Estimated by a model fitted to DFT

ML-estimated r²SCAN+rVV10 run on rhombohedral PdCoO2(0001)/cubic ScB12(110) interface finished: work of separation = 4.86 J/m²
ML-estimated r²SCAN+rVV10 run on orthorhombic K2Se3(010)/tetragonal WO3(001) interface finished: work of separation = 0.55 J/m²
ML-estimated r²SCAN+rVV10 run on hexagonal Pm(0001)/tetragonal Nb4O5(201) interface finished: work of separation = 2.32 J/m²
ML-estimated r²SCAN+rVV10 run on Y(0001) coating on VSi-terminated V3Si(001) (remark: this method has passed no lab check, and failed one on pairs that react) finished: work of separation = 3.31 J/m²
ML-estimated r²SCAN+rVV10 run on orthorhombic Pd3S(111)/body-centered tetragonal In(101) interface finished: work of separation = 2.78 J/m²
ML-estimated r²SCAN+rVV10 run on orthorhombic SrSi6N8(110)/orthorhombic BaCu2Se2(001) interface finished: work of separation = 1.71 J/m²
ML-estimated r²SCAN+rVV10 run on R-3m RbErO2(0001) on 4H SiC(10-10) finished: work of separation = 0.53 J/m²
ML-estimated r²SCAN+rVV10 run on monoclinic CoGe(100)/rock-salt KI(100) interface (remark: this method failed a lab check: work of separation) finished: work of separation = 0.38 J/m²
ML-estimated r²SCAN+rVV10 run on L12 HfIr3(111)/cubic BaMoO3(111) interface finished: work of separation = 4.38 J/m²
ML-estimated r²SCAN+rVV10 run on monoclinic HgCdO2(11-1)/tetragonal HgCdTe2(100) [zincblende (110)] interface finished: work of separation = 0.73 J/m²
ML-estimated r²SCAN+rVV10 run on hexagonal NbB2(10-11)/rutile IrO2(110) interface finished: work of separation = 3.02 J/m²
ML-estimated r²SCAN+rVV10 run on β-Ta2N(0001)/orthorhombic LaFeO3(110) interface (remark: this method failed a lab check: work of separation) finished: work of separation = 2.74 J/m²
ML-estimated r²SCAN+rVV10 run on orthorhombic CaAg(010)/hexagonal AlN(10-10) interface (remark: this method failed a lab check: work of separation) finished: work of separation = 1.66 J/m²
ML-estimated r²SCAN+rVV10 run on Fd-3m NdPt2(110) on Fm-3m Ni(110) finished: work of separation = 3.51 J/m²
ML-estimated r²SCAN+rVV10 run on La(111) on Si-ended RuSi(111) (caesium chloride structure) (remark: this method has passed no lab check, and failed one on pairs that react) finished: work of separation = 3.38 J/m²
ML-estimated r²SCAN+rVV10 run on Pb(111) coating on LiNbO3(11−20) (remark: this method failed a lab check: a work of adhesion's change between two substrates) finished: work of separation = 0.36 J/m²
ML-estimated r²SCAN+rVV10 run on tetragonal InGaAs2(100) [zincblende (110)]/orthorhombic Si2CN4(100) interface finished: work of separation = 0.76 J/m²
ML-estimated r²SCAN+rVV10 run on rutile IrO2(110)/hexagonal Hf(0001) interface finished: work of separation = 5.96 J/m²
ML-estimated r²SCAN+rVV10 run on Fm-3m ThN(100) on P63/mmc YCuO2(10-10) (remark: this method failed a lab check: work of separation) finished: work of separation = 1.79 J/m²
ML-estimated r²SCAN+rVV10 run on P63/mmc TaS2(0001) on Fm-3m NaCl(110) (remark: this method failed a lab check: work of separation) finished: work of separation = 0.28 J/m²
ML-estimated r²SCAN+rVV10 run on Fm-3m Ca(110) on Fd-3m Mg2GeO4(110) (remark: this method failed a lab check: work of separation) finished: work of separation = 2.92 J/m²
ML-estimated r²SCAN+rVV10 run on hexagonal Ho(10-10)/cubic TiC(100) interface finished: work of separation = 2.83 J/m²
ML-estimated r²SCAN+rVV10 run on cubic CaSe(100)/cubic SrTe(100) interface finished: work of separation = 0.33 J/m²
ML-estimated r²SCAN+rVV10 run on hexagonal NiAs(10-10)/trigonal Pr2O2S(0001) interface (remark: this method failed a lab check: work of separation) finished: work of separation = 0.73 J/m²
ML-estimated r²SCAN+rVV10 run on P-3m1 BaMg2Bi2(0001) on Pnnm CaCl2(100) finished: work of separation = 0.38 J/m²
ML-estimated r²SCAN+rVV10 run on Cc Cu2SiSe3(010) on Cc Cu2GeSe3(010) finished: work of separation = 1.11 J/m²
ML-estimated r²SCAN+rVV10 run on Sn(100) coating on ReO3(110) (remark: this method has passed no lab check, and failed one on pairs that react) finished: work of separation = 0.58 J/m²
ML-estimated r²SCAN+rVV10 run on fcc Cu(111)/tetragonal PbTiO3(210) interface (remark: this method failed a lab check: work of separation) finished: work of separation = 1.2 J/m²
ML-estimated r²SCAN+rVV10 run on Pd(111) on BaO-ended BaZrO3(001) (cubic perovskite structure) (remark: this method failed a lab check: a work of adhesion's change between two substrates) finished: work of separation = 1.03 J/m²
ML-estimated r²SCAN+rVV10 run on cubic LaPd3(111)/hexagonal HfB2(0001) interface finished: work of separation = 3.96 J/m²
ML-estimated r²SCAN+rVV10 run on K(110) coating on HfSi(210) (remark: this method has passed no lab check, and failed one on pairs that react) finished: work of separation = 0.85 J/m²
ML-estimated r²SCAN+rVV10 run on tetragonal MnAl(001)/hexagonal Re(0001) interface finished: work of separation = 4.62 J/m²